Machine-learning estimates, not calculations

Calculations on the Cu_Al-V_Al pair carrying total charge -4 in θ-Al2O3 with ML-r2SCAN yield a migration enthalpy of 2.24 eV.
With ML-estimated r2SCAN, we obtain for mobile interstitial Sb, q = -1 in YOF (rhombohedral) a migration energy of 1.25 eV.
Calculations on the +1 state of Sc_C–V_C pair in C (diamond-cubic) with ML-estimated r2SCAN yield a rate-limiting migration barrier of 9.16 eV.
Calculations on C_N–V_N pair in the -2 charge state in orthorhombic Si2N2O with ML-predicted r2SCAN yield a migration barrier of 4.54 eV.
Calculations on substitutional As on the Zn sublattice diffusing with a Zn vacancy in the -2 charge state in ZnTe (zinc-blende) with surrogate r2SCAN yield an energy barrier for diffusion (excluding formation) of 1.52 eV.
With ML-predicted r2SCAN, we obtain for diffusing Mo interstitials [+3] in GeO2 (α-quartz) a rate-limiting migration barrier of 1.12 eV.
With ML-r2SCAN, we obtain for H(i)^+1 in bixbyite In2O3 a hopping barrier for long-range diffusion of 0.98 eV.
Calculations on B(i) with charge +3 in Y2O3 (bixbyite) with ML-estimated r2SCAN yield a diffusion barrier of 1.73 eV.
Calculations on vacancy-mediated vanadium diffusion on the Ag sublattice in fcc silver with ML-DFT (r2SCAN) yield a migration barrier of 0.6 eV.
Calculations on the -1 state of the Nb_Ga–V_Ga complex in GaN (P63mc) (wurtzite) with estimated HSE06 yield a long-range migration barrier of 2.74 eV.
With ML-r2SCAN, we obtain for vacancy-assisted Ge on Zn sites (with V_Zn) carrying total charge 0 in ZnS (F-43m) (zinc-blende) an energy barrier for diffusion (excluding formation) of 1.8 eV.
With surrogate r2SCAN, we obtain for Nb_Al + V_Al complex, q = -1 in AlAs (zinc-blende) a rate-limiting migration barrier of 1.99 eV.